Estimated by a model fitted to DFT

Task: estimate the estimated r2SCAN result for Pd migration by the interstitial mechanism in Sc2O3 (Ia-3) (bixbyite, charge +3).
Answer: migration enthalpy 1.88 eV

Task: estimate the ML-estimated r2SCAN result for diffusing B interstitials in charge state -1 in tetragonal ZrO2.
Answer: migration energy 1.59 eV

Q: What does estimated r2SCAN give for Ca migration by the interstitial mechanism in SiC (P63mc) (4H, charge +2)?
A: The diffusion barrier is 2.33 eV.

Q: What does ML-predicted HSE06 give for Hf_Ga–V_Ga pair, q = -2 in zinc-blende GaSb?
A: The kinetic barrier to long-range diffusion is 1.99 eV.

Q: What does surrogate r2SCAN give for Si_i in the +2 charge state in rutile SnO2?
A: The hopping barrier for long-range diffusion is 1.12 eV.

Task: estimate the surrogate r2SCAN result for Sr on Ga moving with a neighbouring V_Ga carrying total charge -4 in Ga2O3 (C2/m) (β-phase).
Answer: activation energy for migration 2.42 eV

Q: What does ML-HSE06 give for the +1 state of mobile interstitial Ni in SiGe (ordered zinc-blende)?
A: The migration barrier is 0.3 eV.

Task: estimate the ML-r2SCAN result for Cd migration by the vacancy mechanism in HfO2 (Pca21) (polar orthorhombic, on Hf's site, paired with a vacancy of Hf, charge -6).
Answer: migration barrier 2.36 eV

Q: What does ML-predicted r2SCAN give for Te on the N site paired with a N vacancy, q = +2 in wurtzite AlN?
A: The migration barrier is 4.87 eV.

Task: estimate the ML-estimated r2SCAN result for interstitial arsenic diffusion in ZnS (F-43m) (zinc-blende, charge -1).
Answer: energy barrier for diffusion (excluding formation) 0.83 eV

Task: estimate the ML-r²SCAN result for interstitial vanadium diffusion in β-silicon nitride (q=+1).
Answer: migration barrier 0.62 eV

Q: What does ML-predicted r2SCAN give for substitutional Ru on the N sublattice diffusing with a N vacancy in WC-type TaN?
A: The migration barrier is 4.98 eV.

Q: What does ML-r2SCAN give for interstitial P [-1] in Y2O3 (Ia-3) (bixbyite)?
A: The rate-limiting migration barrier is 1.39 eV.

Q: What does ML-predicted r2SCAN give for C_O + V_O complex in the -2 charge state in zircon, ZrSiO4?
A: The hopping barrier for long-range diffusion is 3.92 eV.

Task: estimate the ML-r2SCAN result for Co_i carrying total charge +3 in MgO (rock-salt).
Answer: migration barrier 0.94 eV

Q: What does ML-r2SCAN give for Se_Ni + V_Ni complex in NiSi2 (Fm-3m) (fluorite-type)?
A: The migration barrier is 2.95 eV.